Within ML-r2SCAN+D4, a (0001)-oriented surface of Hf₃CuTe₁₀S₂ in P-6m2, hexagonal is found to have a work function of 5.32 eV.

Within ML-r2SCAN, a (10-11)-oriented surface of intermetallic Hf₂PdGa₃ in P6₃/mmc, hexagonal is found to have a work function of 4.10 eV.